Learned estimates of DFT results for known or invented materials:

When ZrMo2(100) [Fd-3m] with a PbTiO3(100) [Pm-3m] overlayer is calculated with ML-r²SCAN+rVV10 (remark: this method failed a lab check), the work of separation is 3.49 J/m².
When HoHg(110) [Pm-3m] with a WN(0001) [P-6m2] overlayer is calculated with ML-r²SCAN+rVV10 (remark: this method failed a lab check), the work of separation is 4.38 J/m².
When Cmc21 Bi2SiO5(110) on P42/ncm AuI(001) is calculated with ML-r²SCAN+rVV10 (remark: this method failed a lab check), the work of separation is 0.25 J/m².
When RbLaSe2(0001) [R-3m] with a ZnS(0001)A [P6_3mc] [4H polytype] overlayer is calculated with ML-r²SCAN+rVV10 (remark: this method failed a lab check), the work of separation is 0.19 J/m².
When TiC(100) [Fm-3m] with an AgAuF4(100) [I4/mcm] overlayer is calculated with ML-r²SCAN+rVV10 (remark: this method failed a lab check), the work of separation is 1.84 J/m².
When SiO2(10-10) [P3_221] with a Ti5Te4(110) [I4/m] overlayer, fit 2 is calculated with ML-r²SCAN+rVV10 (remark: this method failed a lab check), the work of separation is 1.50 J/m².
We ran ML-r²SCAN+rVV10 on TiC(100) [Fm-3m] with a Nb(110) [Im-3m] overlayer (remark: this method failed a lab check) and found that its work of separation is 3.92 J/m².
When OsP2(101) [Pnnm] with an Ag3PS4(010) [Pmn2_1] overlayer is calculated with ML-r²SCAN+rVV10 (remark: this method failed a lab check), the work of separation is 1.23 J/m².
We ran ML-r²SCAN+rVV10 on Cu3VS4(100) [P-43m] with a V2GaC(0001) [P6_3/mmc] overlayer (remark: this method failed a lab check) and found that its work of separation is 2.55 J/m².
We ran ML-r²SCAN+rVV10 on Cmce Bi2TeO6(010) on P63/mmc MoSe2(0001) (remark: this method failed a lab check) and found that its work of separation is 0.37 J/m².
We ran ML-r²SCAN+rVV10 on F-43m InP(100) on P63/mmc MoSe2(0001), fit 2 (remark: this method failed a lab check) and found that its work of separation is 0.35 J/m².
When Ca2SiO4(100) [Pnma] with a BeSiN2(010) [Pna2_1] overlayer is calculated with ML-r²SCAN+rVV10 (remark: this method failed a lab check), the work of separation is 1.57 J/m².
We ran ML-r²SCAN+rVV10 on Fm-3m Pt(111) on I-43d Sc4C3(110) (remark: this method failed a lab check) and found that its work of separation is 4.17 J/m².
When R-3m Sr2NBr(10-14) on Pm-3m K3AuO(110) is calculated with ML-r²SCAN+rVV10 (remark: this method failed a lab check), the work of separation is 0.55 J/m².
When HfPdSn(110) [F-43m] with a SiO2(10-10) [P3_221] overlayer is calculated with ML-r²SCAN+rVV10 (remark: this method failed a lab check), the work of separation is 2.87 J/m².
When Sm2O2S(0001) [P-3m1] with an InSbS3(001) [Pnma] overlayer, fit 2 is calculated with ML-r²SCAN+rVV10 (remark: this method failed a lab check), the work of separation is 0.40 J/m².